ML-r²SCAN and r²SCAN+rVV10 predicts that Na2B2S7 (space group C2/c, #15) has an electronic part of the relative permittivity (ε_el) of 4.25.

ML-r²SCAN+rVV10 with HSE06 band edges predicts that the interface between Pd(001) and Sr-terminated orthorhombic perovskite-type SrHfO3(101) has an electron barrier height of 3.11 eV.